Surrogate-model predictions

Q: What does estimated HSE06 give for the Li_i-Ni_i pair in β-Ga2O3 (remark: shallow levels aren't counted)?
A: The +2/+1 charge-state transition energy above the VBM is 2.85 eV.

Q: What does ML-HSE06 give for one Sn atom in place of a host Hf atom immediately neighbouring an interstitial C atom in monoclinic HfO2?
A: The binding energy of the +1 complex is 0.34 eV.